# Neural-network predictions for real and hypothetical materials

Os(0001) on Si2N2O(010) (sinoite structure) was studied in ML-r2SCAN+rVV10 (remark: this method failed a lab check), where its reversible work per unit area to separate the interface into two free surfaces equals 2.44 J m⁻².
Within ML-HSE06, substitutional Al on the Mg site in MgCdTe2 [No. 8] (remark: further charges may be stable) is found to have a (0/1+) thermodynamic transition level above the valence band edge of 2.37 eV.
amorphous Ni72N23Hf5 at 2.803 g/cm³ was studied in ML-r2SCAN+rVV10 (remark: a learned potential made the glass), where its formation energy per atom equals 0.14 eV atom⁻¹.
an Y4PtSe3(001) slab [No. 65] was studied in ML-r2SCAN+D4, where its electron work function equals 3.37 eV.
Within ML-r2SCAN on a learned potential's paths, Al vacancy diffusion in Mo3Al2N [No. 213] (path: the easiest) is found to have a migration barrier E_m of 0.74 eV.
Within ML-r2SCAN, Na2ReBi2PN6 [No. 8] is found to have a shear modulus of elasticity of 37.4 GPa.
Within ML-r2SCAN, a LiGdAg2Sb2(0001) slab [No. 164] is found to have a r²SCAN ΔE_ads(F) of -1.38 eV.
a Mg2SiTe4(010) slab [No. 62] was studied in ML-r2SCAN+rVV10, where its E_vac − E_VBM equals 5.42 eV.
a-Ga49Ge32S19 was studied in ML-r2SCAN+rVV10 (remark: a learned potential made the glass), where its dens. equals 4.83 g cm⁻³.
Within ML-r2SCAN+rVV10, calcium(111) (Fm-3m) with a Mo3Ge(110) (Pm-3n) overlayer (remark: this method failed a lab check) is found to have a work per unit area to separate the interface into two free surfaces of 2.47 J m⁻².
Within ML-r2SCAN+rVV10, amorphous 40.8Ga2O3·59.2ZnO (remark: a learned potential made the glass) is found to have an E-modulus of 99 GPa.
Within ML-r2SCAN+rVV10, R-3m KLuS2(10-11) on C2/m AlNbO4(20-1) (remark: this method failed a lab check) is found to have a work per unit area to separate the interface into two free surfaces of 0.68 J m⁻².
Substitutional Sn on the As site in MgSiAsP [No. 9] was studied in ML-r2SCAN with HSE06 band edges (remark: further charges may be stable), where its (1-/0) thermodynamic transition level above the valence band edge equals 1.09 eV.
Within ML-r2SCAN+rVV10 with HSE06 band edges, substitutional Bi on the S site in MgHg2S3 [No. 44] (at the chemical potential limit most favorable to the defect) (remark: further charges may be stable) is found to have a midgap formation energy of 2.07 eV.
Within ML-r2SCAN with HSE06 band edges, substitutional N on the O site in Cu2WO4 [No. 2] (remark: further charges may be stable) is found to have a (1-/0) thermodynamic transition level above the valence band edge of 0.67 eV.
a MgSe0.5625S0.4375/In0.6875Al0.3125As0.125P0.875 heterostructure on a (001) InP substrate was studied in ML-HSE06 + SOC (remark: this method failed a lab check), where its band offset CBM(In0.6875Al0.3125As0.125P0.875) − CBM(MgS0.4375Se0.5625) equals -0.44 eV.